As a reference point, NdRe$_{3}$O$_{12}$ (P6$_{3}$/m, hexagonal) has an ML-estimated a lattice parameter of 1.156 nm.